Estimated by a model fitted to DFT

estimated HSE06 hybrid DFT predicts that the (Mg_Si + F_C) complex in 4H-SiC has an Eb (isolated defects minus complex) for F_C^{•••} + Mg_Si′′ → (F_C-Mg_Si)^{•} of 4.32 eV.
ML-predicted r2SCAN meta-GGA gives Ru migration by the interstitial mechanism in ZrO2 (P21/c) (monoclinic, charge 0) a migration barrier of 2.53 eV.
ML-predicted HSE06 hybrid DFT gives Cd on Hf's site next to Mn on Hf's site in monoclinic HfO2 (P21/c) an Eb (isolated defects minus complex) for Fermi level at the host's own trapped hole's level of 0.13 eV.
surrogate HSE06 hybrid DFT predicts that the (Si_i + S_O) complex in alpha-quartz SiO2 (#154) has an Eb (isolated defects minus complex) for S_O^{×} + Si_i^{×} → (S_O-Si_i)^{×} of 0.82 eV.
ML-HSE06 hybrid DFT predicts that the (K_i + F_i) complex in alpha-Al2O3 has an Eb (isolated defects minus complex) for F_i^{×} + K_i^{•} → (F_i-K_i)^{•} of 0.45 eV.